Rough figures, taken from calculations and perturbed at random

We ran approximate HSE06 on As on Si's site next to Pt on Si's site in diamond cubic Si in Fd-3m and found that its binding energy (As(Si)⁺ + Pt(Si)⁻ + e⁻ → (As(Si)–Pt(Si))⁻, energy cost of separating the pair) is 0.46 eV.

We ran approximate HSE06 on the Ca-Cl pair (Ca(Ga)–Cl(O)) in beta-gallium sesquioxide in C2/m and found that its binding energy (neutral defects, energy cost of separating the pair) is 3.91 eV.

We ran approximate HSE06 on the C-H pair (C(O)–H(i)) in baddeleyite-type hafnium(IV) oxide (remark: C_O–H_i(+7) may not be converged; C_O–H_i(+5) may not be converged) and found that its (7+/5+) CTL above the VBM is 1.26 eV.

We ran approximate HSE06 on N on As's site next to S on As's site in zinc-blende GaAs in F-43m (remark: the host may rearrange around N_As–S_As(-1)) and found that its (+/-) CTL below the CBM is 0.2 eV.

We ran approximate HSE06 on the Mg-C pair (Mg(C)–C(i)) in carbon in Fd-3m and found that its binding energy (Mg(C)⁻ + C(i)⁰ → (Mg(C)–C(i))⁻, energy cost of separating the pair) is 3.73 eV.

We ran approximate HSE06 on the Ge-Sr pair (Ge(Zr)–Sr(Zr)) in monoclinic zirconium(IV) oxide in P21/c (remark: the host may rearrange around Ge_Zr–Sr_Zr(0); the host may rearrange around Sr_Zr(0)) and found that its binding energy (neutral defects, energy cost of separating the pair) is 1.67 eV.

When the Cl-vacancy pair (Cl(O)–v(Al)) in α-aluminum(III) oxide is calculated with approximate HSE06 (remark: Cl_O–v_Al(+3) can rearrange into a lower defect; Cl_O–v_Al(+2) can rearrange into a lower defect; Cl_O–v_Al can rearrange into a lower defect), the (3+/2+) CTL above the VBM is 0.16 eV.

We ran approximate HSE06 on the C-Si pair (C(N)–Si(Ga)) in alpha-gallium mononitride and found that its binding energy (neutral defects, energy cost of separating the pair) is 2.63 eV.